At the ML-r2SCAN meta-GGA level, Al and Au on each other's sites in AuAl2 (Immm) (charge: 0) shows an antisite pair formation energy (nearby sites) of 1.67 eV. At the ML-HSE06 + spin-orbit coupling level, a GaAsSb (50% Sb)/Al0.5625Ga0.4375As0.375Sb0.625 heterostructure, pseudomorphic on InP(110) (remark: this method failed a lab check) shows a CBO (Al0.5625Ga0.4375As0.375Sb0.625 − GaAs0.5Sb0.5) of 0.46 eV.